IrAg<sub>6</sub>Cu<sub>3</sub>Fe<sub>2</sub> in Pnma by ML-r2SCAN → mean linear thermal expansion at 300 K 16.6 ppm/K
PbBaLi<sub>2</sub>O<sub>4</sub> in C2 by ML-r2SCAN → mean linear thermal expansion at 300 K 15.7 ppm/K
Rh<sub>2</sub>PrB<sub>2</sub>C in I4/mmm by ML-r2SCAN, quasi-harmonic to first order → mean linear thermal expansion at 300 K by r2SCAN 6.8 10⁻⁶/K
CeZrAlP<sub>2</sub>Pt in P-6m2 by ML-r2SCAN → mean linear thermal expansion at 300 K 9.2 ppm/K
Ta<sub>10</sub>C<sub>7</sub> in C2/m by ML-r2SCAN, quasi-harmonic to first order → mean linear thermal expansion at 300 K by r2SCAN 4.7 10⁻⁶/K
Ga<sub>12</sub>O<sub>15</sub>N<sub>2</sub> in R32 by ML-r2SCAN, quasi-harmonic to first order → mean linear thermal expansion at 300 K by r2SCAN 6.0 10⁻⁶/K
NaCe2Cr2Rh2 in C2/m by ML-r2SCAN, quasi-harmonic to first order → mean linear thermal expansion at 300 K by r2SCAN 14.3 10⁻⁶/K
Ta<sub>3</sub>Gd<sub>3</sub>Sr<sub>4</sub>Ba<sub>2</sub>O<sub>18</sub> in P-1 by ML-r2SCAN, quasi-harmonic to first order → mean linear thermal expansion at 300 K by r2SCAN 9.1 10⁻⁶/K
PdErSi<sub>2</sub> in Immm by ML-r2SCAN, quasi-harmonic to first order → mean linear thermal expansion at 300 K by r2SCAN 9.6 10⁻⁶/K
BiMn<sub>2</sub>La<sub>5</sub> in I4/mcm by ML-r2SCAN → mean linear thermal expansion at 300 K 15.4 ppm/K
Ti<sub>4</sub>MgLiN<sub>6</sub> in Pmmm by ML-r2SCAN, quasi-harmonic to first order → mean linear thermal expansion at 300 K by r2SCAN 9.6 10⁻⁶/K
LiN3 in C2/m by ML-r2SCAN, quasi-harmonic to first order → mean linear thermal expansion at 300 K by r2SCAN 40.6 10⁻⁶/K